Estimates for ideal, clean interfaces

surrogate r2SCAN+rVV10 gives I-42d CdSnAs2(101) on P42/mnm MgF2(100) a separation work of 0.3 J/m².
surrogate r2SCAN+rVV10 gives Fm-3m Rb2Te(111) on P-3m1 MgCl2(0001) a separation work of 0.17 J/m².
surrogate r2SCAN+rVV10 gives orthorhombic Cu₂GeTe₃(010) on a rhombohedral NiCl₂(0001) substrate (remark: this method failed a lab check: work of separation) a separation work of 0.23 J/m².
surrogate r2SCAN+rVV10 predicts that trirutile Bi₂MgO₆(110) on a γ-AgI(100) substrate has a separation work of 0.68 J/m².
surrogate r2SCAN+rVV10 gives P21/c Ca3WO6(010) on C2/c NdB3O6(10-1) a separation work of 1.09 J/m².
surrogate r2SCAN+rVV10 gives cubic ScPdSb(110) on a chalcopyrite MgGeP₂(110) substrate a separation work of 1.6 J/m².
surrogate r2SCAN+rVV10 gives cubic NiAl(110) on an orthorhombic LaAsTe(101) substrate (remark: this method failed a lab check: work of separation) a separation work of 0.87 J/m².
surrogate r2SCAN+rVV10 gives C2/c ZnSiO3(100) on R-3m LiRhO2(0001) a separation work of 2.24 J/m².
surrogate r2SCAN+rVV10 gives fcc Rh(110) on a rhombohedral CdCl₂(0001) substrate (remark: this method failed a lab check: work of separation) a separation work of 0.54 J/m².
surrogate r2SCAN+rVV10 predicts that γ′-Cu₃Al(021) on a cubic FeCo(110) substrate has a separation work of 3.48 J/m².
surrogate r2SCAN+rVV10 predicts that Fm-3m MnS(100) on Fm-3m NaCl(100) has a separation work of 0.34 J/m².
surrogate r2SCAN+rVV10 gives P63/mmc Ti3Al(0001) on Fm-3m Ir(110) a separation work of 6.19 J/m².
surrogate r2SCAN+rVV10 gives cubic AgBr(100) on a rhombohedral AgScO₂(011̄2) substrate a separation work of 0.63 J/m².
surrogate r2SCAN+rVV10 gives rhombohedral Ni₃S₂(101̄1) on a hexagonal Ti(101̄1) substrate a separation work of 3.98 J/m².
surrogate r2SCAN+rVV10 gives Sr(111) on LaAlO3(11−20) (rhombohedral perovskite structure) (remark: this method failed a lab check: a work of adhesion's change between two substrates) an ideal work of separation (W_sep) of 0.92 J/m².
surrogate r2SCAN+rVV10 predicts that HfO₂(010) (Pbca) on an anti-PbCl2-type Cs₂S(100) substrate has a separation work of 0.58 J/m².
surrogate r2SCAN+rVV10 predicts that I41md NbAs(103) on I4/mmm Pt2Si(112) has a separation work of 1.98 J/m².
surrogate r2SCAN+rVV10 predicts that rhombohedral MgCN₂(011̄2) on a tetragonal Ba₄As₂O(001) substrate has a separation work of 0.56 J/m².
surrogate r2SCAN+rVV10 predicts that tetragonal Ni₂B(101) on a fcc Ag(111) substrate has a separation work of 2.83 J/m².
surrogate r2SCAN+rVV10 gives cubic SrHg(110) on an orthorhombic BaPd(010) substrate a separation work of 0.78 J/m².
surrogate r2SCAN+rVV10 gives P63/m Ti3Se4(10-10) on P4/nmm NdOCl(001) (remark: this method failed a lab check: work of separation) a separation work of 0.53 J/m².
surrogate r2SCAN+rVV10 predicts that trigonal Er₂O₂Se(0001) on a tetragonal Ga₂Te₅(121) substrate has a separation work of 0.52 J/m².
surrogate r2SCAN+rVV10 predicts that cubic HfW₂(110) on a pyrochlore Ca₂Ta₂O₇(110) substrate (remark: this method failed a lab check: work of separation) has a separation work of 1.9 J/m².
surrogate r2SCAN+rVV10 predicts that Os(0001) on LiCl(110) (rock salt type) (remark: this method failed a lab check: a work of adhesion's change between two substrates) has an ideal work of separation (W_sep) of 0.66 J/m².
surrogate r2SCAN+rVV10 gives rhombohedral Al₂O₃(0001) on a cubic CsPbCl₃(100) substrate a separation work of 1.09 J/m².
surrogate r2SCAN+rVV10 gives fcc Pt(100) on an orthorhombic Li₂PdO₂(011) substrate (remark: this method failed a lab check: work of separation) a separation work of 1.24 J/m².
surrogate r2SCAN+rVV10 predicts that tetragonal W₂B(101) on an α-GaGeTe(0001) substrate (remark: this method failed a lab check: work of separation) has a separation work of 1.48 J/m².
surrogate r2SCAN+rVV10 gives I4/mcm TiSb2(110) on I4/mmm Ba2ZnN2(001) (remark: this method failed a lab check: work of separation) a separation work of 0.98 J/m².
surrogate r2SCAN+rVV10 gives tetragonal TiGa₃(001) on a cubic CoO(100) substrate (remark: this method failed a lab check: work of separation) a separation work of 1.3 J/m².
surrogate r2SCAN+rVV10 predicts that rock-salt ThSe(100) on a CsCl-type PrHg(100) substrate has a separation work of 1.38 J/m².
surrogate r2SCAN+rVV10 gives rock-salt HoAs(100) on a rhombohedral Zr₃O(0001) substrate a separation work of 2.56 J/m².
surrogate r2SCAN+rVV10 gives tetragonal Sn(101) on an α-MoGe₂(001) substrate a separation work of 2.34 J/m².